Machine-learning estimates, not calculations

HfO2 (Pca21), nearest-neighbour pair of substitutional Y on the Hf site and a single Hf interstitial | ML-estimated HSE06 | complex binding energy with E_F at the host's own trapped hole's level: 0.65 eV
beta-Ga2O3, single C interstitial adjacent to In on the Ga sublattice | estimated HSE06 | binding energy when E_F lies at the host's own trapped hole's level: -0.04 eV